Estimates for ideal, clean interfaces

estimated r2SCAN+rVV10 predicts that a film of Sc5Ge3 (10-11) on KYS2 (10-14) (remark: this method failed a lab check: work of separation) has an interface separation energy of 1.11 J m⁻².